Learned estimates of DFT results for known or invented materials.

Cr(110) on Ta-ended TaB2(0001) (aluminium diboride structure) was studied in ML-r2SCAN+rVV10 (remark: this method failed a lab check), where its interface separation energy equals 5.03 J m-2.
a (010)-oriented orthorhombic strontium pyrotantalate surface in Cmc2<sub>1</sub>, orthorhombic (from the bulk band edges) was studied in ML-r²SCAN, where its E<sub>vac</sub> − E<sub>VBM</sub> equals 6.93 eV.
Within ML-r²SCAN, a (001)-oriented tetragonal CsMnBi surface in P4/nmm, tetragonal is found to have a surface energy per unit area of 0.07 J m-2.
P63/mmc YCuO2(11-22) on I41/a BaAu2O4(112) was studied in ML-r2SCAN+rVV10 with HSE06 band edges, where its valence band step from BaAu<sub>2</sub>O<sub>4</sub> to YCuO<sub>2</sub> equals 0.65 eV.
Within ML-HSE06, orthorhombic La<sub>3</sub>InSe<sub>6</sub> in Cmc2<sub>1</sub>, orthorhombic is found to have an optical permittivity ε<sub>opt</sub> of 6.41.
Within ML-HSE06 + spin-orbit coupling, GaSb/In0.125Al0.5Ga0.375Sb on GaSb(001) (remark: this method failed a lab check) is found to have a conduction band step from GaSb to In<sub>0.125</sub>Al<sub>0.5</sub>Ga<sub>0.375</sub>Sb of 0.40 eV.
Th2Zr8W2C11 in R-3m was studied in ML-r²SCAN, where its incompressibility equals 221 GPa.
Within ML-r²SCAN, a (1-10)-oriented triclinic Fe<sub>5</sub>Si<sub>21</sub>Tc<sub>3</sub>Mo<sub>15</sub> surface in P1, triclinic is found to have a work function φ of 4.62 eV.